Within ML-DFT-r2SCAN, the (011) surface of ScSeO (P-1) is found to have a VBM depth below vacuum of 5.51 eV. the Na5SiAs3 (120) surface (P2_1/c) was studied in ML-DFT-r2SCAN, where its VBM depth below vacuum equals 2.96 eV. Within ML-DFT-r2SCAN, the BiSbO2Se (130) surface (Cmc2_1) is found to have a VBM depth below vacuum of 5.05 eV. the Ga2Sn2O7 (110) surface (I4/m) was studied in ML-DFT-r2SCAN, where its VBM depth below vacuum equals 7.28 eV. Within ML-r²SCAN+rVV10, the K3La2AcSe6 (31-1) surface (C2/m) is found to have a VBM depth below vacuum of 4.89 eV. the aluminum selenide (10-10) surface (P6_1) was studied in ML-DFT-r2SCAN, where its VBM depth below vacuum equals 6.06 eV. Within ML-DFT-r2SCAN, the NaRhS2 (100) surface (P2_1/m) is found to have a VBM depth below vacuum of 3.81 eV. the Ba2Mn(AsO4)2 (011) surface (P-1) was studied in ML-DFT-r2SCAN, where its VBM depth below vacuum equals 4.08 eV. The (010) surface of AuGaTeS (Cc) was studied in ML-r²SCAN+rVV10, where its VBM depth below vacuum equals 5.79 eV. the ZnAl2GeAs4 (102) surface (I-42m) was studied in ML-r²SCAN+rVV10, where its VBM depth below vacuum equals 5.35 eV. Within ML-r²SCAN+rVV10, the AuAsTe (010) surface (Pc) is found to have a VBM depth below vacuum of 4.86 eV. the Na4CaCr3O12 (001) surface (I-42d) was studied in ML-DFT-r2SCAN, where its VBM depth below vacuum equals 6.51 eV. the Sr3Bi2Te6 (0001) surface (R-3m) was studied in ML-r²SCAN+rVV10, where its VBM depth below vacuum equals 5.87 eV. The (100) surface of Hf3Si14Sn7S48 (Immm) was studied in ML-DFT-r2SCAN, where its VBM depth below vacuum equals 6.20 eV. Within ML-r²SCAN+rVV10, the BaGa2Cl8 (100) surface (P2/c) is found to have a VBM depth below vacuum of 8.31 eV. The (100) surface of ZrGeO4 (Pca21) was studied in ML-DFT-r2SCAN, where its VBM depth below vacuum equals 7.70 eV. Within ML-DFT-r2SCAN, the Ba2CuF6 (001) surface (I4/mmm) is found to have a VBM depth below vacuum of 5.56 eV. Within ML-DFT-r2SCAN, the (101) surface of SrMg2AlN3 (Pnnm) is found to have a VBM depth below vacuum of 2.92 eV. Within ML-r²SCAN+rVV10, the C19H18ClNO (001) surface (P-1) is found to have a VBM depth below vacuum of 5.21 eV. the Rb2AgInF6 (110) surface (Fm-3m) was studied in ML-DFT-r2SCAN, where its VBM depth below vacuum equals 6.27 eV. Within ML-r²SCAN+rVV10, the SrSc5ZnW2O13Cl5 (100) surface (P-1) is found to have a VBM depth below vacuum of 7.72 eV. Within ML-r²SCAN+rVV10, the LaCdAsTe (010) surface (Pccm) is found to have a VBM depth below vacuum of 5.26 eV. the Zn4PTe2Br (010) surface (Pc) was studied in ML-DFT-r2SCAN, where its VBM depth below vacuum equals 5.61 eV. Within ML-DFT-r2SCAN, the GaNb2F11 (100) surface (Ibam) is found to have a VBM depth below vacuum of 7.92 eV.